amorphous Co51B49 oxide was studied in ML-r²SCAN+rVV10 (remark: a learned potential made the glass), where its formation energy equals -2.1 eV/atom.

a TiO2(112) [I4_1/amd]/SnTe(110) [Fm-3m] stack, lattice match 4 was studied in ML-r²SCAN+rVV10 (remark: this method failed a lab check), where its work of separation equals 0.3 J/m².

a W(100) [Pm-3n]/LaAlS3(110) [Pm-3m] stack was studied in ML-r²SCAN+rVV10 (remark: this method failed a lab check), where its work of separation equals 2.2 J/m².

Within ML-DFT (r2SCAN), SrMg3Sn2 in C2/m, no. 12 is found to have a bulk modulus of 40 GPa.

GaBaO3 in P-31m, no. 162 was studied in ML-DFT (r2SCAN), where its hole mass equals 3.0 m_e.

Within ML-r²SCAN+rVV10 with HSE06 band edges, Fm-3m CaF2(110) on P63/mmc AgAlO2(10-10) is found to have a valence offset (film less substrate) of -3.2 eV.

Cu(001) on Sc2O3(110) (bixbyite structure) was studied in ML-r²SCAN+rVV10 with HSE06 band edges, where its electron barrier equals 2.2 eV.

Gd2TaO5 in C2/m, no. 12 was studied in ML-hybrid DFT (HSE06), where its estimated band gap equals 1.6 eV.